Approximate values from a learned model for materials that may not exist.

Task: estimate the ML-DFT-r2SCAN result for Zr6Co2RuO16 in C2.
Answer: m_h 11.9 mₑ

Q: What does ML-r2SCAN+U give for NiYCrS4 in P4_122?
A: The m_h is 2.55 mₑ.

Task: estimate the ML-DFT-r2SCAN result for YTh3N5 in Cmcm.
Answer: m_h 1.05 mₑ

Q: What does ML-r2SCAN+rVV10 give for C9H14BrN in P4/nmm?
A: The m_h is 6.6 mₑ.

Task: estimate the ML-DFT-r2SCAN result for ThVO4F in C2/m.
Answer: m_h 4.1 mₑ

Q: What does ML-DFT-r2SCAN give for Na2MgGeSe4 in I-42m?
A: The m_h is 1.08 mₑ.

Q: What does ML-DFT-r2SCAN give for MgGeWO6 in P-31c?
A: The m_h is 3.2 mₑ.

Task: estimate the ML-DFT-r2SCAN result for calcium magnesium nitride (CaMg2N2) in Cmce.
Answer: m_h 1.22 mₑ